Compound  Symmetry  System  Method  Remark  Result
Ca8Ga2Pd  C2/m  -  ML-r2SCAN  -  imaginary part of the dielectric function at 633 nm 13.4
GaAlF₆  R3̄  Pm_{Ga} defect, optimal growth conditions for forming the defect  ML-r²SCAN with HSE06 band edges  further charges may be stable  E_f(q = +1, EF = E_VBM) -0.32 eV
CsPaV₂O₈  P3̄m1  -  ML-r²SCAN shifted to the HSE06 gap  -  Abbe coefficient 24.0
B₂S₂O₉  C2  300 K  ML-r²SCAN+rVV10  -  lattice thermal diffusivity (D_lat) 6.1 mm²/s